Crystal	Theory	Remark	Result
In0.6875Ga0.3125As/In0.1875Al0.8125As0.6875Sb0.3125 heterostructure grown on InAs(001)	ML-HSE06+SOC	this method failed a lab check	conduction band discontinuity ΔEc (positive if higher in In0.1875Al0.8125As0.6875Sb0.3125) 1.1 eV
InAs0.75P0.25/InAs0.0625P0.9375 heterostructure grown on InP(001)	ML-HSE06+SOC	this method failed a lab check	conduction band discontinuity ΔEc (positive if higher in InAs0.0625P0.9375) 0.3 eV
InAs0.4375P0.5625/CdTe on GaAs0.875Sb0.125(001)	ML-HSE06+SOC	this method failed a lab check	conduction band discontinuity ΔEc (positive if higher in CdTe) 0.3 eV
In0.6875Ga0.3125As0.75P0.25/In0.625Al0.375As0.8125Sb0.1875 heterostructure grown on Al0.8125Ga0.1875Sb(001)	ML-HSE06+SOC	this method failed a lab check	conduction band discontinuity ΔEc (positive if higher in In0.625Al0.375As0.8125Sb0.1875) 0.4 eV
Al0.75Ga0.25P/Al0.1875Ga0.8125P on GaAs(110)	ML-HSE06+SOC	this method failed a lab check	conduction band discontinuity ΔEc (positive if higher in Al0.1875Ga0.8125P) 0.2 eV
In0.625Ga0.375As0.5625P0.4375/In0.1875Al0.8125As0.625Sb0.375 heterostructure grown on InP(001)	ML-HSE06+SOC	this method failed a lab check	conduction band discontinuity ΔEc (positive if higher in In0.1875Al0.8125As0.625Sb0.375) 0.8 eV
Zn0.1875Mg0.8125S/GaAs0.3125P0.6875 on GaAs(110)	ML-HSE06+SOC	this method failed a lab check	conduction band discontinuity ΔEc (positive if higher in GaAs0.3125P0.6875) -0.2 eV
Zn0.625Mg0.375S/Hg0.5Zn0.5S0.3125Se0.6875 heterostructure grown on GaSb(110)	ML-HSE06+SOC	this method failed a lab check	conduction band discontinuity ΔEc (positive if higher in Hg0.5Zn0.5S0.3125Se0.6875) -1.0 eV
GaAs0.5Sb0.5/Zn0.125Cd0.875S heterostructure grown on InP(110)	ML-HSE06+SOC	this method failed a lab check	conduction band discontinuity ΔEc (positive if higher in Zn0.125Cd0.875S) -0.4 eV
Si0.5Ge0.5/Si0.78125Ge0.21875 heterostructure grown on InP(001)	ML-HSE06+SOC	this method failed a lab check	conduction band discontinuity ΔEc (positive if higher in Si0.78125Ge0.21875) -0.2 eV
Al0.9375Ga0.0625N/In0.1875Ga0.8125N heterostructure grown on GaN(10−10)	ML-HSE06+SOC	this method failed a lab check	conduction band discontinuity ΔEc (positive if higher in In0.1875Ga0.8125N) -1.5 eV
In0.9375Ga0.0625As/GaAs0.125Sb0.875 on AlAs0.375Sb0.625(001)	ML-HSE06+SOC	this method failed a lab check	conduction band discontinuity ΔEc (positive if higher in GaAs0.125Sb0.875) 0.8 eV
Al0.75Ga0.25P/AlAs0.5625P0.4375 heterostructure grown on GaAs(110)	ML-HSE06+SOC	this method failed a lab check	conduction band discontinuity ΔEc (positive if higher in AlAs0.5625P0.4375) 0.1 eV
In0.0625Ga0.9375As/GaAs0.9375P0.0625 heterostructure grown on In0.5Ga0.5P(001)	ML-HSE06+SOC	this method failed a lab check	conduction band discontinuity ΔEc (positive if higher in GaAs0.9375P0.0625) 0.1 eV
AlAs0.9375P0.0625/GaAs0.3125P0.6875 heterostructure grown on InP0.875Sb0.125(001)	ML-HSE06+SOC	this method failed a lab check	conduction band discontinuity ΔEc (positive if higher in GaAs0.3125P0.6875) -0.2 eV
GaSb0.9375P0.0625/GaAs0.5P0.5 on GaAs(001)	ML-HSE06+SOC	this method failed a lab check	conduction band discontinuity ΔEc (positive if higher in GaAs0.5P0.5) 0.1 eV
In0.5Ga0.5P/In0.625Ga0.375As heterostructure grown on In0.25Al0.75As(001)	ML-HSE06+SOC	this method failed a lab check	conduction band discontinuity ΔEc (positive if higher in In0.625Ga0.375As) -0.6 eV
In0.875Ga0.125As/In0.25Ga0.75As0.6875P0.3125 heterostructure grown on GaAs(110)	ML-HSE06+SOC	this method failed a lab check	conduction band discontinuity ΔEc (positive if higher in In0.25Ga0.75As0.6875P0.3125) 0.5 eV
In0.4375Al0.5625As/Al0.125Ga0.875Sb heterostructure grown on GaSb(001)	ML-HSE06+SOC	this method failed a lab check	conduction band discontinuity ΔEc (positive if higher in Al0.125Ga0.875Sb) 0.3 eV
In0.375Al0.625Sb/CdS heterostructure grown on InP(001)	ML-HSE06+SOC	this method failed a lab check	conduction band discontinuity ΔEc (positive if higher in CdS) -0.8 eV
GaP/InAs0.4375P0.5625 heterostructure grown on InAs(110)	ML-HSE06+SOC	this method failed a lab check	conduction band discontinuity ΔEc (positive if higher in InAs0.4375P0.5625) 0.0 eV
Ge0.90625Sn0.09375/GaAs0.0625P0.4375Sb0.5 heterostructure grown on InP(001)	ML-HSE06+SOC	this method failed a lab check	conduction band discontinuity ΔEc (positive if higher in GaAs0.0625P0.4375Sb0.5) 0.6 eV
Al0.125Ga0.875N/In0.125Al0.25Ga0.625N on GaN(0001)	ML-HSE06+SOC	this method failed a lab check	conduction band discontinuity ΔEc (positive if higher in In0.125Al0.25Ga0.625N) -0.2 eV
In0.8125Ga0.1875As/In0.75Al0.25As0.5P0.5 on GaP0.375Sb0.625(110)	ML-HSE06+SOC	this method failed a lab check	conduction band discontinuity ΔEc (positive if higher in In0.75Al0.25As0.5P0.5) 0.5 eV